Values estimated by a neural network.

largely disordered Ca3Sc gate on a-HfO2, with 4.5 interfacial O atoms per nm² by ML-r²SCAN (remark: a learned potential made the glass; this method failed a lab check) -> EWF 3.33 eV
PtMg gate on a-SiO2 by ML-r²SCAN (remark: a learned potential made the glass; this method failed a lab check) -> EWF 3.48 eV
crystalline ZrAl on amorphous ZrO2 by ML-r²SCAN (remark: a learned potential made the glass; this method failed a lab check) -> EWF 3.66 eV
crystalline Ta3ZrC4 gate on a-ZrO2, with 4.5 interfacial O atoms per nm² by ML-r²SCAN (remark: a learned potential made the glass; this method failed a lab check) -> EWF 3.69 eV
largely disordered CaZr gate on a-HfO2 by ML-r²SCAN (remark: a learned potential made the glass; this method failed a lab check) -> EWF 3.32 eV
CoIr gate on a-HfO2 by ML-r²SCAN (remark: a learned potential made the glass; this method failed a lab check) -> EWF 4.65 eV
crystalline TaVC2 gate on a-Al2O3 by ML-r²SCAN (remark: a learned potential made the glass; this method failed a lab check) -> EWF 4.12 eV
In3Mg gate on a-HfO2 by ML-r²SCAN (remark: a learned potential made the glass; this method failed a lab check) -> EWF 3.55 eV
AlSn gate on a-ZrO2 by ML-r²SCAN (remark: a learned potential made the glass; this method failed a lab check) -> EWF 3.73 eV
Sr3W on amorphous HfO2 with 4.5 O/nm² between them by ML-r²SCAN (remark: a learned potential made the glass; this method failed a lab check) -> EWF 3.27 eV
Ca3Mg on amorphous ZrO2 by ML-r²SCAN (remark: a learned potential made the glass; this method failed a lab check) -> EWF 3.52 eV
LaZr gate on a-Al2O3 by ML-r²SCAN (remark: a learned potential made the glass; this method failed a lab check) -> EWF 3.43 eV
PdRe gate on a-SiO2 by ML-r²SCAN (remark: a learned potential made the glass; this method failed a lab check) -> EWF 4.39 eV
BeTi gate on a-Al2O3, with 7 interfacial O atoms per nm² by ML-r²SCAN (remark: a learned potential made the glass; this method failed a lab check) -> EWF 3.80 eV
SbAg on amorphous HfO2 by ML-r²SCAN (remark: a learned potential made the glass; this method failed a lab check) -> EWF 4.44 eV
Ca3Cr gate on a-HfSiO4 by ML-r²SCAN (remark: a learned potential made the glass; this method failed a lab check) -> EWF 3.66 eV
crystalline Ir3Sc gate on a-ZrO2, with 4.5 interfacial O atoms per nm² by ML-r²SCAN (remark: a learned potential made the glass; this method failed a lab check) -> EWF 4.60 eV
IrSi gate on a-HfO2 by ML-r²SCAN (remark: a learned potential made the glass; this method failed a lab check) -> EWF 4.08 eV
crystalline Nb3YN4 gate on a-HfSiO4, with 7 interfacial O atoms per nm² by ML-r²SCAN (remark: a learned potential made the glass; this method failed a lab check) -> EWF 5.01 eV
crystalline Hf3MoC4 gate on a-Al2O3, with 7 interfacial O atoms per nm² by ML-r²SCAN (remark: a learned potential made the glass; this method failed a lab check) -> EWF 4.27 eV
W3Nb gate on a-SiO2 by ML-r²SCAN (remark: a learned potential made the glass; this method failed a lab check) -> EWF 4.03 eV
crystalline HfAg gate on a-Al2O3, with 4.5 interfacial O atoms per nm² by ML-r²SCAN (remark: a learned potential made the glass; this method failed a lab check) -> EWF 3.79 eV
ZnZr gate on a-SiO2 by ML-r²SCAN (remark: a learned potential made the glass; this method failed a lab check) -> EWF 3.88 eV
Ni3Ti gate on a-SiO2 by ML-r²SCAN (remark: a learned potential made the glass; this method failed a lab check) -> EWF 4.19 eV
Cr3Zr gate on a-Al2O3 by ML-r²SCAN (remark: a learned potential made the glass; this method failed a lab check) -> EWF 3.74 eV
Cu3Zn gate on a-ZrO2 by ML-r²SCAN (remark: a learned potential made the glass; this method failed a lab check) -> EWF 4.02 eV
Ta3Rh on amorphous HfO2 by ML-r²SCAN (remark: a learned potential made the glass; this method failed a lab check) -> EWF 3.79 eV
Bi3Ba gate on a-SiO2 by ML-r²SCAN (remark: a learned potential made the glass; this method failed a lab check) -> EWF 3.18 eV
Tl3Rh gate on a-ZrO2 by ML-r²SCAN (remark: a learned potential made the glass; this method failed a lab check) -> EWF 3.93 eV
AlZn on amorphous Al2O3 by ML-r²SCAN (remark: a learned potential made the glass; this method failed a lab check) -> EWF 3.70 eV
crystalline Rh3Ta gate on a-ZrO2, with 4.5 interfacial O atoms per nm² by ML-r²SCAN (remark: a learned potential made the glass; this method failed a lab check) -> EWF 4.60 eV
crystalline MoNb on amorphous Al2O3 by ML-r²SCAN (remark: a learned potential made the glass; this method failed a lab check) -> EWF 4.11 eV